Task: estimate the ML-r2SCAN+rVV10 result for N and O on each other's sites in C15H9NO4 (P1) (charge: 0).
Answer: formation energy of a pair of neighbouring anti-site defects 1.62 eV

Q: What does ML-DFT-HSE06 give for RaGd2F8(20-1) (C2/m) (from the bulk band edges)?
A: The IP is 10.06 eV.

Task: estimate the ML model of a dielectric-dependent hybrid with spin–orbit coupling result for the KNbO3/Ag0.5K0.5TaO3 interface on a (001) BaTiO3 substrate (remark: this method failed a lab check).
Answer: valence band discontinuity ΔE_v (positive if higher in KNbO3) -0.07 eV

Q: What does an ML model of a dielectric-dependent hybrid with spin–orbit coupling give for the NaTaO3/KNb0.75Ta0.25O3 interface on a (001) SrGeO3 substrate (remark: this method failed a lab check)?
A: The conduction band discontinuity ΔE_c (positive if higher in KTa0.25Nb0.75O3) is -1.12 eV.